Surrogate-model predictions

Calculations on C-site Sn with an adjacent C vacancy [0] in SiC (F-43m) (3C) with ML-predicted r2SCAN yield a long-range migration barrier of 6.33 eV.
With ML-predicted r2SCAN, we obtain for the Ge_Zn–V_Zn complex carrying total charge 0 in zinc-blende ZnSe a migration barrier of 1.77 eV.